Neural-network predictions for materials that may not exist (not simulated directly):

Calculations on monoclinic MnSnSbO6 (C2/c) (evaluated at temperature T = 300 K) with ML-r²SCAN+U yield a k_L (no isotope scattering) of 10 W m-1 K-1. Calculations on rhombohedral TiSn15S32 (R-3m) with ML-r²SCANh yield a static relative permittivity of 13. Calculations on orthorhombic calcium gallate (Pnma) with ML-r²SCAN+U and HSE06 yield an electronic dielectric constant of 3.8. Calculations on the interchange of one Ge atom and one Cu atom in orthorhombic CuGeTe3 (Pnma) (charge: 0) with ML-r²SCAN+rVV10 yield a formation energy of a pair of neighbouring anti-site defects of 1.0 eV. Calculations on tetragonal Mg2Pd4Pt2As (I4/mmm) with ML-DFT (r2SCAN) yield a formation energy per atom of -0.6 eV/atom. With ML-hybrid DFT (HSE06), we obtain for tetragonal KFe4B4 (P4_2/n) a predicted band gap E_g of 0.0 eV. With an ML model of a dielectric-dependent hybrid + spin-orbit coupling, we obtain for KTaO3/SrSn0.25Ti0.75O3 on SrHfO3(001) (remark: this method failed a lab check) a valence band offset (KTaO3 relative to SrSn0.25Ti0.75O3) of -0.1 eV. Calculations on orthorhombic KNi2CoO6 (Cmcm) with ML-r²SCAN+U and HSE06 yield a static relative permittivity of 8. Calculations on amorphous Si76Y19Cr5 oxynitride with 62% N with ML-r²SCAN+rVV10 (remark: a learned potential made the glass) yield a mass per unit volume of 3.5 g/cm³. Calculations on N on O's site in LiNbO3 (R-3) with ML-hybrid DFT (HSE06) (remark: further charges may be stable) yield a (0/-1) CTL above the VBM of 2.2 eV. With ML-r²SCAN with HSE06's shift, we obtain for Sn–Te–S glass (8 at.% Sn, 51 at.% Te and 41 at.% S) (remark: a learned potential made the glass; this method failed a lab check) a predicted Tauc bandgap E_g of 0.6 eV. With ML-HSE06 + spin-orbit coupling, we obtain for ZnO/Al0.6875Ga0.3125N on GaN(0001) (remark: this method failed a lab check) a conduction band offset (Al0.6875Ga0.3125N relative to ZnO) of 1.2 eV.